{"formula": "rhombohedral Bi₂Mg₅", "sg": "R3̄m, rhombohedral", "xc": "ML-r2SCAN+D4", "formation energy per atom [eV/atom]": -0.1}
{"formula": "orthorhombic Ag₄Ni₂GaIn₃Ca₅", "sg": "Aea2, orthorhombic", "xc": "ML-DFT-r2SCAN", "formation energy per atom [eV/atom]": -0.4}
{"formula": "orthorhombic Ta₂SbTeS₄", "sg": "Cmmm, orthorhombic", "xc": "ML-r2SCAN+rVV10", "formation energy per atom [eV/atom]": -0.8}
{"formula": "MoTcGe", "sg": "Pnma", "xc": "ML-DFT-r2SCAN", "formation energy per atom [eV/atom]": 0.0}
{"formula": "CaCuAu3", "sg": "I4mm", "xc": "ML-DFT-r2SCAN", "formation energy per atom [eV/atom]": -0.4}
{"formula": "monoclinic GaCoLa₅", "sg": "C2/c, monoclinic", "xc": "ML-DFT-r2SCAN", "formation energy per atom [eV/atom]": -0.2}
{"formula": "cubic Ir₁₂In₁₅Mn₅Er₈", "sg": "P4̄3m, cubic", "xc": "ML-DFT-r2SCAN", "formation energy per atom [eV/atom]": -0.6}
{"formula": "orthorhombic VCu₂TlSe₄", "sg": "Ama2, orthorhombic", "xc": "ML-r2SCANh", "formation energy per atom [eV/atom]": -0.6}